Estimates, from a fitted model

Table. ML-estimated band gap [eV].
monoclinic RbYbTe2 (C2/c, No. 15) is 1.7
Cs2Dy0.9Er0.1Cu3Te4 is 1.3
NdSi2AgSe4O2 is 2.5
LaZnPI6O16 is 3.7
orthorhombic CsNa2SmSe3 (Pmmn, No. 59) is 2.6
ordered Ba0.5Ca0.5F2 is 10.6
Na0.891Rb0.099TiO2 is 1.2
SrYCuSe3 is 2.1
Pb0.87Ca0.13TiO3 is 3.6
LaLi0.4Cs2Na0.6Br6 is 5.6
Au0.06Na2.94SeH is 2.8
orthorhombic EuGa2O2 (Fddd, No. 70) is 1.4
Al3FeTe3O3 is 1.4
NdCo0.8Ni0.2O3 is 0.9
Ru0.96Lu0.04S1.95 is 1.4
In0.14B0.86N is 4.1
Cs0.03Rb0.97H is 4.8
orthorhombic Mg2Si0.7Ge0.3Se4 (Pnma, No. 62) is 2.4
Sr2ZnCu1.94Ni0.06Se2O2 is 2.1
Yb2MgTe4 is 1.3
InB3N4 is 3.9
LiSm3(BrO2)2 is 5.0
LaEr3S6 is 2.3
Na2Mg3(GeS4)2 is 3.3